These calculated values have been blurred a little, so none is exact

LaAlO3 (space group R-3c), interstitial Ru atoms with charge +1, rhombohedral, unpaired electrons: 1 by approximate r2SCAN → long-range migration barrier (in all three dimensions) 2.97 eV
w-AlN, Hf_Al-V_N complex by approximate HSE06 → complex binding energy with E_F at the conduction band's bottom 3.17 eV
β-Ga2O3, Zn on the Ga sublattice and the Ca-on-Ga substitution on neighbouring sites by approximate HSE06 → position of the -1/-2 level above the VBM 1.97 eV
wurtzite GaN, nearest-neighbor pair of a vacant Ga site and a F atom occupying a N site by approximate HSE06 → position of the +1/0 level above the VBM 1.35 eV
4H-SiC, single O interstitial and substitutional Be on the Si site side by side by approximate HSE06 (remark: Be_Si–O_i can rearrange into a lower defect) → binding energy of the -2 complex 0.55 eV
silicon, carbon atom occupying a silicon site paired with a Ge_Si substitution by approximate HSE06 → charge-neutral pair binding energy -0.4 eV
monoclinic ZrO2, complex of substitutional chlorine on the oxygen sublattice and a La_Zr substitution by approximate HSE06 → energy of the +4/+2 transition above the valence band top 0.45 eV
c-In2O3, Al_In-Mg_In pair by approximate HSE06 (remark: the host may rearrange around Al_In–Mg_In(+2); the host may rearrange around Mg_In(+1)) → binding energy (attraction positive) for Al_In(+1) + Mg_In(+1) → Al_In–Mg_In(+2) -0.05 eV
ferroelectric orthorhombic HfO2, N_O-Ta_Hf pair by approximate HSE06 → +4/+3 thermodynamic level (from VBM) 1.65 eV
beta-Si3N4 (space group P63/m), P_Si-V_N pair by approximate HSE06 (remark: P_Si–v_N can rearrange into a lower defect) → Fermi-level-dependent binding energy at the valence band's top -1.32 eV
hafnon (HfSiO4), F_O-N_O pair by approximate HSE06 → binding energy (positive if they attract) (Fermi level at mid-gap) 0.75 eV
α-quartz SiO2, F_O substitutional defect paired with B occupying one Si site at nearest-neighbour distance by approximate HSE06 (remark: B_Si–F_O(-2) has rearranged away from the named sites) → energy of the 0/-2 transition above the valence band top 7.12 eV
crystalline InGaZnO4, with Ga and Zn ordered in rows, nearest-neighbor pair of a F_O substitution and Al on the Zn site by approximate HSE06 → pair binding energy (Al_Zn(+1) + F_O(+1) → Al_Zn–F_O(+2)) -0.54 eV
HfZrO4 (space group Pc), V_O-V_Zr pair, an ordered alloy by approximate HSE06 (remark: v_O–v_Zr(-6) may not be converged) → -4/-6 thermodynamic level below the CBM 0.1 eV
Al2O3, interstitial Ar atom carrying total charge 0, corundum by approximate HSE06 (remark: The lowest form's or the saddle's largest moves, in the smaller cell and then in HSE06, add up to over 0.8 Å, so HSE06's value is less sure) → activation energy for migration (within the (0 0 1) plane) 1.26 eV
hexagonal La2O3, N on O's site next to interstitial H by approximate HSE06 (remark: the host may rearrange around N_O–H_i(+6); N_O–H_i(+6) may not be converged; the host may rearrange around N_O(+5); N_O(+5) may not be converged) → binding energy for N_O(+5) + H_i(+1) → N_O–H_i(+6) -0.4 eV
fluorite CaF2, nearest-neighbor pair of the F vacancy and O on the F site by approximate HSE06 (remark: the host may rearrange around O_F–v_F(+2)) → position of the +2/+1 level above the VBM 1.61 eV
cubic Y2O3, vacancy left by a missing Y atom paired with the Ge_Y substitutional defect at nearest-neighbour distance by approximate HSE06 (remark: Ge_Y–v_Y(+2) can rearrange into a lower defect; the host may rearrange around Ge_Y–v_Y(+2); a lower state of Ge_Y–v_Y(+2) may be missing; the host may rearrange around Ge_Y–v_Y(+1)) → transition level above valence band (+2/+1) 0.65 eV
GaP (space group F-43m), Mn atom at an interstitial site in charge state +2, zinc-blende, unpaired electrons: 5 by approximate r2SCAN → migration enthalpy (in all three dimensions) 1.28 eV
h-BN (space group P63/mmc), O_N-V_N complex by approximate HSE06 (remark: O_N–v_N can rearrange into a lower defect) → binding energy (Fermi level at the valence band's top) -1.15 eV
zinc-blende CdTe, Br_Te-V_Cd pair by approximate HSE06 → binding energy of the complex formed via Br_Te(+1) + v_Cd(-2) → Br_Te–v_Cd(-1) 0.98 eV
wurtzite ZnO (space group P63mc), substitutional nitrogen on the oxygen sublattice beside indium substituting for zinc by approximate HSE06 → binding energy, neutral complex from neutral partners 2.62 eV
diamond-cubic Ge, nearest-neighbor pair of a V_Ge vacancy and N in place of one Ge atom by approximate HSE06 → 0/-1 thermodynamic level below the CBM 0.01 eV
bixbyite Sc2O3, nearest-neighbour pair of Al substituting for Sc and the O monovacancy by approximate HSE06 → binding energy of the complex formed via Al_Sc(0) + v_O(+2) → Al_Sc–v_O(+2) 0.3 eV